Estimates, from a fitted model

For each compound: ML-estimated Debye temperature [K]; ML-estimated room-temperature thermal conductivity [W/(m K)]; ML-estimated volume per atom V₀ [Å³]; ML-estimated highest zone-centre phonon frequency [cm⁻¹]
Ca2CuTeO6 458 3.06 11.79 751
NaZnVO$_4$ 397 2.34 13.36 886
Gd$_{0.94}$Y$_{0.06}$Pt$_{0.74}$Bi$_{1.76}$ 171 7.4 25.9 159
Y$_{0.9}$Eu$_{0.1}$ 208 4.92 34.2 151
Ba$_{0.92}$Ni$_4$Sb$_{5.5}$Sn$_{6.5}$ 266 17.3 23.1 202
CdFe2Se3 198 2.43 23.0 260
ZrAg2SnTe4 161 0.59 28.5 178
Lu$_8$Cd$_5$Pd 197 12.9 24.9 170
Sr$_7$Cu$_6$Se$_6$Ge$_5$S$_{14}$ 273 0.85 22.6 382
Y$_3$In$_4$Au$_3$ 225 15.6 22.7 187
Cu$_{0.01}$Sb$_{1.99}$S$_3$ 214 1.23 24.5 332
Lu$_{0.7}$Sc$_{0.3}$MnSi 365 3.47 17.05 367
Tl$_2$MgS$_2$ 162 0.78 25.2 318
Sr2Zn2MgAs2O2 310 2.04 17.92 462
Al20Co4Se 490 21.3 15.53 413
SnTeS4 213 1.36 24.5 381
Hf54Rh17 (Immm) 178 3.14 20.0 202
Ca$_4$Hf$_3$O$_{10}$ 510 2.91 13.04 767
Ba$_2$CuTe$_{0.51}$W$_{0.49}$O$_6$ 351 1.86 13.68 803
EuGe2Ir2 228 14.7 18.23 270
LaGa$_3$B 343 24.7 17.99 550
FeRu$_2$ 493 47.5 13.12 263
Lu$_2$Se$_3$ 216 3.08 27.0 199
BiTe$_4$P$_2$ 150 0.85 30.5 400